At the ML-r²SCAN+rVV10 level, amorphous In–Si–Sn–O (20.2 at.% In, 9.2 at.% Si, 7.3 at.% Sn and 63.3 at.% O) (remark: a learned potential made the glass) shows a modulus of elasticity of 99 GPa.
According to ML-r²SCAN+rVV10, amorphous Al–Si–Hf–O (24.7 at.% Al, 9 at.% Si, 3.7 at.% Hf and 62.5 at.% O) (remark: a learned potential made the glass) has a modulus of elasticity of 129 GPa.